{"compound": "Al-ended aluminium diboride-structured aluminum diboride (10−14)/zinc(0001) interface", "method": "ML-r2SCAN+rVV10", "remark": "this method failed a lab check", "angle of contact [°]": 0}
{"compound": "Ca-ended orthorhombic perovskite-structured calcium titanate (010)/strontium(001) interface", "method": "ML-r2SCAN+rVV10", "remark": "this method failed a lab check", "angle of contact [°]": 0}
{"compound": "TiN(001) on PtSi(111) (MnP structure)", "method": "ML-r2SCAN+rVV10", "remark": "this method failed a lab check", "angle of contact [°]": 92}
{"compound": "M′-fergusonite-structured yttrium tantalate (−111)/palladium(111) interface", "method": "ML-r2SCAN+rVV10", "remark": "this method failed a lab check", "angle of contact [°]": 116}
{"compound": "Re(0001) on TaB(101) (CrB structure)", "method": "ML-r2SCAN+rVV10", "remark": "this method failed a lab check", "angle of contact [°]": 59}
{"compound": "V-ended 211 MAX-structured vanadium aluminum carbide (0001)/molybdenum(110) interface", "method": "ML-r2SCAN+rVV10", "remark": "this method failed a lab check", "angle of contact [°]": 46}
{"compound": "Ga-ended 211 MAX-structured Ti2GaC(0001)/cadmium(0001) interface", "method": "ML-r2SCAN+rVV10", "remark": "this method failed a lab check", "angle of contact [°]": 0}
{"compound": "titanium dioxide (110) (rutile type)/beryllium(0001) interface", "method": "ML-r2SCAN+rVV10", "remark": "this method failed a lab check", "angle of contact [°]": 109}
{"compound": "wolframite-structured magnesium tungstate (010)/silver(111) interface", "method": "ML-r2SCAN+rVV10", "remark": "this method failed a lab check", "angle of contact [°]": 124}
{"compound": "orthorhombic perovskite-structured strontium stannate (001)/iridium(111) interface", "method": "ML-r2SCAN+rVV10", "remark": "this method failed a lab check", "angle of contact [°]": 112}
{"compound": "CoAl(110) on La2SiO5(100) (X1 oxyorthosilicate structure)", "method": "ML-r2SCAN+rVV10", "remark": "this method failed a lab check", "angle of contact [°]": 126}
{"compound": "rock salt-structured lithium fluoride (001)/sodium(110) interface", "method": "ML-r2SCAN+rVV10", "remark": "this method failed a lab check", "angle of contact [°]": 119}
{"compound": "orthorhombic perovskite-structured lanthanum gallate (120)/ruthenium(0001) interface", "method": "ML-r2SCAN+rVV10", "remark": "this method failed a lab check", "angle of contact [°]": 120}
{"compound": "SrO-ended cubic perovskite-structured strontium titanate (001)/osmium(0001) interface", "method": "ML-r2SCAN+rVV10", "remark": "this method failed a lab check", "angle of contact [°]": 140}
{"compound": "Al-ended γ-LiAlO2-structured lithium aluminate (101)/gallium(010) interface", "method": "ML-r2SCAN+rVV10", "remark": "this method failed a lab check", "angle of contact [°]": 95}
{"compound": "Co(0001) on MoSi2(110) (molybdenum disilicide structure)", "method": "ML-r2SCAN+rVV10", "remark": "this method failed a lab check", "angle of contact [°]": 47}